Estimates, from a fitted model

MgSi2 datasheet
ML-estimated rigidity modulus (typ.): 33 GPa